Estimates, from a fitted model

Table. ML-estimated lattice constant a [Angstrom].
SmTlS2 (R-3m): 4.07
Ni15Ge26 (I-42d): 5.83
Si2Pt (P6/mmm): 5.19
K2SnHgTe4 (I-42m): 8.7
Tm2Co2Sn (P4/mbm): 7.1
CoSb2.996Se0.004 (Im-3): 9.3
YbB2C2 (P4/mbm): 5.13
O11RbSb3Y2 (Pn-3): 10.2